Approximate values: calculated results with some random noise added.

For the barrier height for holes going from CuAlSe2 to SnO for a film of I-42d copper aluminum diselenide (110) on P4/nmm tin monoxide (001), the approximate r2SCAN+rVV10 with HSE06 band edges value is -0.7 eV.
In the approximate r2SCAN+rVV10 with HSE06 band edges description of I-42m Cu2HgGeS4(001) on F-43m GaAs(100), the barrier height for holes going from Cu2HgGeS4 to GaAs is -1.32 eV.
If you need the barrier height for holes going from CaF2 to Gd2O3 for Fm-3m CaF2(110) on Ia-3 Gd2O3(110) (remark: 4f levels left out), approximate r2SCAN+rVV10 with HSE06 band edges gives about -3.28 eV.
When a film of R-3m KPrO2(0001) on I4/mmm lanthanum oxytelluride (101) (remark: 4f levels left out) is treated with approximate r2SCAN+rVV10 with HSE06 band edges, the barrier height for holes going from KPrO2 to La2O2Te is -2.1 eV.
With exchange and correlation described by approximate r2SCAN+rVV10 with HSE06 band edges, the barrier height for holes going from K2PtCl4 to BiSe2 for a film of P4/mmm potassium tetrachloroplatinate (100) on C2/m bismuth diselenide (10-1) is -0.3 eV.
The predicted barrier height for holes going from CaSb2O6 to SiC for a film of P-31m calcium metaantimonate (10-12) on 4H silicon carbide (11-20), using approximate r2SCAN+rVV10 with HSE06 band edges, is about -3.92 eV.
The barrier height for holes going from Ba5Ta4O15 to LaYO3 for a film of P-3m1 Ba5Ta4O15(0001) on Pnma lanthanum yttrium oxide (110), according to approximate r2SCAN+rVV10 with HSE06 band edges, is about -1.11 eV.
Here the barrier height for holes going from ZrSiO4 to In2Ge2O7 for a film of I41/amd zirconium silicate (110) on C2/m indium germanate (110) is given by approximate r2SCAN+rVV10 with HSE06 band edges as about 0.8 eV.
Note on a film of I4/mcm thallium indium diselenide (100) on Amm2 La4O4Se3(100): barrier height for holes going from TlInSe2 to La4O4Se3 with approximate r2SCAN+rVV10 with HSE06 band edges is about -0.41 eV.
Based on approximate r2SCAN+rVV10 with HSE06 band edges, the barrier height for holes going from BaZnO2 to MgH2 for a film of P3121 barium zincate (10-10) on P42/mnm magnesium hydride (100) is estimated at 0.71 eV.
Approximate r2SCAN+rVV10 with HSE06 band edges barrier height for holes going from SrTe to LuVO4 for Fm-3m SrTe(100) on I41/amd LuVO4(110): about 3.83 eV.
The barrier height for holes going from NaInSe2 to Pb2ZrTiO6 for a film of R-3m NaInSe2(10-14) on I4mm PZT 50/50 (110) [perovskite (100)], according to approximate r2SCAN+rVV10 with HSE06 band edges, is 0.7 eV.
Method: approximate r2SCAN+rVV10 with HSE06 band edges; property: barrier height for holes going from AgLaOS to InAs; structure: a film of P4/nmm AgLaOS(001) on F-43m indium arsenide (100); value: about -0.09 eV.
With approximate r2SCAN+rVV10 with HSE06 band edges, the barrier height for holes going from TiO2 to CaF2 for a film of I41/amd titanium dioxide (101) on Fm-3m calcium fluoride (111) is about 2.86 eV.
In the approximate r2SCAN+rVV10 with HSE06 band edges description of a film of P21/c xenon tetrafluoride (11-1) on P2/c magnesium tungstate (11-1), the barrier height for holes going from XeF4 to MgWO4 is -1.32 eV.
Q: What is the approximate r2SCAN+rVV10 with HSE06 band edges barrier height for holes going from MnTiO3 to NdAlO3 for a film of R-3 manganese titanate (10-14) on R-3c neodymium aluminate (11-20) (remark: 4f levels left out)? A: 2.10 eV.
Turning to a film of P-3m1 magnesium antimonide (0001) on I-42m copper cadmium tin sulfide (001), the approximate r2SCAN+rVV10 with HSE06 band edges barrier height for holes going from Mg3Sb2 to Cu2CdSnS4 amounts to about 1.47 eV.
